Properties predicted by machine learning (not first-principles results):

With ML-r2SCAN, we obtain for the (001) YMg5Cu2 surface in Immm a surface energy γ of 0.94 J m⁻².
Calculations on Hf0.61Lu0.39O0.9N0.6 glass with ML-r2SCAN+rVV10 (remark: a learned potential made the glass) yield an E_form of -2.91 eV atom⁻¹.
With ML-r2SCAN, we obtain for Ba3LaH9 in Pmma a r2SCAN electronic dielectric constant of 4.38.
Calculations on Li2La2YSb3 in P4/nmm with ML-r2SCAN yield an intrinsic resistivity at 300 K of 40.8 micro-ohm cm.
With ML-r2SCAN+rVV10, we obtain for Li2SnGeS4 in I-42m a bulk modulus K of 40.7 GPa.
Calculations on Sc3AlN4 in Cm (temperature: 300) with ML-r2SCAN yield a κL (avg., isotopically pure, 300 K, r2SCAN-BTE) of 40 W/m·K.
Calculations on YFeZnSi2 in I-4m2 with ML-r2SCAN yield a formation enthalpy of -0.51 eV atom⁻¹.
Calculations on Ca3WS6 in P21/m with ML-HSE06+D3 yield a predicted band-gap energy of 1.07 eV.
Calculations on the Os(10-10)–single-layer Bi2Se3 interface with ML-r2SCAN+rVV10 with HSE06 band edges (remark: this method failed a lab check) yield a φBn of -0.41 eV.
With ML-HSE06 + spin-orbit coupling, we obtain for In0.3125Ga0.6875Sb/InP on GaAs(001) (remark: this method failed a lab check) an Ec(second layer) - Ec(first layer) of -0.08 eV.
With ML-r2SCAN, we obtain for a neutral Al vacancy in RuAl6 in Cmcm (Al-rich) a ΔEf of 0.64 eV.
With ML-HSE06, we obtain for S63Ge27Te10 glass (remark: a learned potential made the glass) a predicted bandgap without tail states of 2.68 eV.